Estimates, from a fitted model

# ML-estimated formation energy [eV/atom]; ML-estimated volume per atom [Å³]
Ge12 H2 O25: -1.87, 11.74
Br9 Ru1 Sn3: -0.74, 31.9
Br6 Ce1 Cs3: -2.17, 43.6
H3 Tb1: -0.63, 9.78
GdPd2 (space group Fd-3m): -0.85, 18.36
Ag1 C1 N1 Se1: 0.33, 21.2
I1 Lu1 S1: -1.99, 31.5
F8 Na1 Ti1 Y1: -3.75, 14.04
Sr1 Tl3: -0.33, 29.2
Cs1 O2 Sc1: -2.98, 18.71
Ga1 H3: 0.17, 13.24
N3 W4: -0.27, 10.97
GePt3: -0.40, 14.82
SmHf2W4: -0.07, 19.44
Cs1 Gd1 Se2: -1.98, 32.8
SnC0.148Si0.592O0.14: -0.05, 23.3